At the ML-DD-RSH-CAM level, O on the P site in orthorhombic Zn7P10 (Fdd2, no. 43) (remark: further charges may be stable) shows a trap level Et − Ev (+1/0) of 1.64 eV.
At the ML-DFT-r2SCAN level, the (211) surface of CrFe3Si4 (Im-3m) shows a specific surface energy of 1.90 J/m^2.
According to ML-DFT-r2SCAN, Sc2FeCo3H6 (R-3m) has a bulk elastic modulus of 134 GPa.
According to ML-DFT-r2SCAN, the (103) surface of MgRu2Si2 (I4/mmm) has a specific surface energy of 1.67 J/m^2.
According to ML-r²SCAN+rVV10, MoSi2(110)/SnO monolayer has an unrelaxed interfacial cleavage energy of 1.30 J/m^2.
At the ML-r²SCAN+rVV10 level, hexagonal MoSeO (P63mc, no. 186) (temperature: 300) shows a r2SCAN-BTE orientationally averaged lattice thermal conductivity at 300 K in the isotopically pure limit of 62 W/mK.
At the ML-DFT-r2SCAN level, triclinic Sr5Cu3Ni2F30 (P-1, no. 2) (remark: without LO-TO splitting) shows a highest-frequency Γ mode without LO–TO splitting of 679 1/cm.
According to ML-DFT-HSE06, monoclinic YZrONSe (C2/m, no. 12) has a predicted bandgap energy of 2.48 eV.
At the ML-DFT-r2SCAN level, a (001) slab of monoclinic Sc5Sn5O14 (C2/m, no. 12) shows a N adsorption energy (r2SCAN) of 1.58 eV.
At the ML-r²SCAN+rVV10 level, triclinic Na2Ba3USe6 (P-1, no. 2) shows an electron effective mass of 11.6 m0.
According to ML-BEEF-vdW, on RPBE's structures, a (103) slab of orthorhombic Ti6WCo5 (Immm, no. 71) has a BEEF-vdW adsorption energy of COOH of -2.31 eV.
At the ML-DFT-r2SCAN level, a neutral Te vacancy in YAl4In2GaTe10 (C2/m) (Te-rich) shows an E_form of 2.05 eV.
According to ML-DFT-r2SCAN, a (112) slab of tetragonal Th4Si3N2 (P4/mmm, no. 123) has a work function of 3.01 eV.
At the ML-HSE06 with spin–orbit coupling level, In0.8125Al0.1875As/In0.25Al0.75As0.1875Sb0.8125 on ZnS0.25Te0.75(001) (remark: this method failed a lab check) shows a VBM of In0.8125Al0.1875As relative to In0.25Al0.75As0.1875Sb0.8125 of -0.54 eV.
According to ML-DFT-HSE06, TcTe7S4O27Cl (P1) has a predicted bandgap energy of 3.09 eV.
According to ML-r²SCAN+rVV10 with HSE06 band edges, Y(0001)/ZrS2 monolayer (remark: this method failed a lab check) has an n-type Schottky barrier height of 0.44 eV.
According to ML-r²SCAN+rVV10, hexagonal Sr(10-10) on wurtz-stannite Cu2HgSiS4(110) (remark: this method failed a lab check) has an interface separation energy of 2.16 J/m^2.
According to ML-HSE06 with spin–orbit coupling, the interface of Zn0.5Mg0.5S0.125Se0.875 with InAlP (12.5% In) grown on InP(110) (remark: this method failed a lab check) has a VBM of Zn0.5Mg0.5S0.125Se0.875 relative to In0.125Al0.875P of -0.83 eV.
According to an ML model of the study of adsorption in HSE06+D4 (starting from r²SCAN's structures), a (010) slab of monoclinic Sc2B4O9 (C2, no. 5) has a ΔE_F* (HSE06+D4) of 1.15 eV.
At the ML-DFT-HSE06 level, triclinic EuBiFeAlO6 (P-1, no. 2) shows a total (electronic + ionic) dielectric constant of 32.7.
According to ML-r²SCAN+rVV10, pyrochlore Bi2Ru2O7(110) on cubic InSb(100) (remark: this method failed a lab check) has an interface separation energy of 1.03 J/m^2.
At the ML-HSE06 with spin–orbit coupling level, the interface of In0.125Al0.875As0.0625P0.9375 with Al0.1875Ga0.8125As0.9375Sb0.0625 grown on AlP0.6875Sb0.3125(110) (remark: this method failed a lab check) shows a VBM of In0.125Al0.875As0.0625P0.9375 relative to Al0.1875Ga0.8125As0.9375Sb0.0625 of -0.81 eV.
According to ML-DFT-HSE06, AgAlSiO4 (I-4) has an ε∞ of 2.68.
According to ML-DFT-HSE06, a (151) slab of orthorhombic AgCrBr4 (Amm2, no. 38) (from the bulk band edges) has an ionization potential of 6.81 eV.
According to ML-DFT-r2SCAN, monoclinic SnTaSe4 (C2/m, no. 12) has an unscreened plasma frequency of 3.11 eV.
At the ML-r²SCAN+rVV10 with HSE06 band edges level, a tetragonal CdSnP2(100)/tetragonal AgAlSe2(110) heterostructure shows a VBM of CdSnP2 relative to AgAlSe2 of 0.62 eV.
At the ML-DFT-r2SCAN level, a Ti3W gate electrode on a-ZrO2 (remark: a learned potential made the glass; this method failed a lab check) shows an effective work function (EWF) of 3.76 eV.
According to ML-HSE06 with spin–orbit coupling, Al0.125Ga0.875As0.6875Sb0.3125/In0.125Ga0.875As0.125Sb0.875 on GaAs(001) (remark: this method failed a lab check) has a CBM of In0.125Ga0.875As0.125Sb0.875 relative to Al0.125Ga0.875As0.6875Sb0.3125 of -0.07 eV.
According to ML-DFT-r2SCAN, a (11-1) slab of monoclinic ordered CaSi0.5Ge0.5O3 (C2/m, no. 12) (from the bulk band edges) has an ionization potential of 5.87 eV.
At the ML-HSE06 with spin–orbit coupling level, the interface of SiGe (53.125% Ge) with In0.4375Al0.3125Ga0.25P grown on InP(001) (remark: this method failed a lab check) shows a VBM of Si0.46875Ge0.53125 relative to In0.4375Al0.3125Ga0.25P of 0.74 eV.
According to ML-DFT-r2SCAN, Pt/Zn site exchange in tetragonal Zn9Ga2Pt (P4/mmm, no. 123) (charge: 0) has a swap energy ΔE_swap for two nearby atoms of 0.22 eV.
According to ML-DFT-r2SCAN, PdGa5 on AlP(110) has an interface energy of 0.70 J/m^2.